Machine-learning estimates, not calculations

P4/mbm Nb3Si2(110) on P-3m1 La2O3(0001) by ML-r2SCAN+rVV10 (remark: this method failed a lab check: work of separation) → ideal work of separation (W$_{sep}$) 1.7 J m⁻²
CoSn(0001) [P6/mmm]/Co$_2$MnAl(111) [Fm$\bar{3}$m] stack by ML-r2SCAN+rVV10 → ideal work of separation (W$_{sep}$) 4.4 J m⁻²